Estimates for ideal, clean interfaces

Compound & Functional & Remark & Interfacial work of separation [J/m²] \\
\hline
P42/mnm IrO2(110) on P63/mmc Sr(0001) & ML-r²SCAN+rVV10 & - & 3.81 \\
tetragonal dysprosium oxytelluride (102) grown on trigonal CaZn$_{2}$P$_{2}$ (10$\bar{1}$1) & ML-r²SCAN+rVV10 & - & 0.85 \\
monoclinic Pt$_{3}$Si (10$\bar{1}$) grown on cubic rhodium (110) & ML-r²SCAN+rVV10 & - & 4.05 \\
cubic HoHg (110) grown on orthorhombic copper monotelluride (001) & ML-r²SCAN+rVV10 & - & 1.41 \\
P4/mmm FeNi(001) on Fm-3m TiC(100) & ML-r²SCAN+rVV10 & - & 3.58 \\
tetragonal titanium diantimonide (101) grown on tetragonal silver tetrafluoroaurate (100) & ML-r²SCAN+rVV10 & this method failed a lab check: work of separation & 2.7 \\
cubic trimolybdenum silicide (110) grown on tetragonal copper aluminum ditelluride (110) & ML-r²SCAN+rVV10 & this method failed a lab check: work of separation & 2.4 \\
tetragonal tin (101) grown on silicon carbide (100) [F$\bar{4}$3m] & ML-r²SCAN+rVV10 & this method failed a lab check: work of separation & 3.31 \\